Compound & Symmetry & Functional & −Re(ε)/Im(ε) at a wavelength of 633 nm \\
\hline
BiCd₂Pt₉ & P4/mmm & ML-r2SCAN & 0.1 \\